Surrogate-model predictions for real and hypothetical materials (not simulated directly).

## Al1 Ba1 Ga1 Te4 (space group P4/nbm), Be atom occupying an Al lattice site (Be_{Al})
ML-r2SCAN+rVV10 with HSE06 band edges results
remark: further charges may be stable
transition level above valence band (0/-1): 0.22 eV

## Cu2 Ge1 Mg1 Te4 (space group I-42m), Li atom occupying a Mg lattice site (Li_{Mg})
ML-r2SCAN+rVV10 with HSE06 band edges results
remark: further charges may be stable
transition level above valence band (0/-1): 0.04 eV

## Ag2 Ge1 S4 Sn1 (space group Pmn21), vanadium atom occupying a Sn lattice site
ML-r2SCAN with HSE06 band edges results
remark: further charges may be stable
transition level above valence band (0/-1): 1.88 eV

## WMoO2S2 (space group P-6m2), S vacancy
ML-HSE06 results
remark: further charges may be stable
transition level above valence band (0/-1): 1.23 eV